Surrogate-model predictions for materials that may not exist (not calculations)

Q: What does ML-HSE06 give for Ba2YbBiO6 [R-3]?
A: The estimated bandgap energy is 3.61 eV.

Q: What does ML-DD-r2SCANH with spin-orbit coupling give for C8H21NO4S [P-1, no. 2]?
A: The estimated bandgap energy is 9.90 eV.